Machine-learning estimates for known or invented materials (not first-principles results)

ML-r2SCAN gives Sc$_{2}$SeO$_{6}$ (P321) an estimated band gap of 3.1 eV.
ML-r²SCANh gives SrAlZn$_{14}$S$_{16}$ (Cm) a formation energy of -1.0 eV per atom.